Approximate values from a learned model (not first-principles results).

We ran an ML model of the study of adsorption in HSE06+D4 (starting from r2SCAN's structures) on the (100) surface of Sr3Zn4B2PdO12 (P2) and found that its energy change on hydrogen adsorption using the HSE06 hybrid functional with Grimme's D4 dispersion is -1.52 eV.
We ran ML-RPBE on the (113) surface plane of tetragonal Zn3PtRh2 (P4/mmm) and found that its *OOH adsorption energy ΔE from RPBE is 3.54 eV.
When the (103) surface plane of tetragonal Ag4ZrMg3 (P4/mmm) is calculated with ML-RPBE, the adsorption energy of atomic hydrogen at the GGA-RPBE level is -0.49 eV.
When the (110) surface plane of tetragonal IrGa7Sc5Y (P4/mmm) is calculated with ML-RPBE, the adsorption energy of atomic nitrogen at the GGA-RPBE level is -1.34 eV.